Machine-learning estimates, not calculations

Q: What does ML-HSE06 give for an interstitial F atom with one N atom in an interstitial position as its nearest neighbour in monoclinic HfO2 (remark: shallow levels aren't counted)?
A: The (+1/0) level measured from the valence band maximum is 2.24 eV.

Task: estimate the ML-predicted HSE06 result for Ga substituting for O with P on the Zr sublattice as its nearest neighbour in Hf0.5Zr0.5O2 in hafnia's polar orthorhombic form, with Hf and Zr in alternate (001) planes (remark: shallow levels aren't counted).
Answer: +2/0 charge-state transition energy above the VBM 3 eV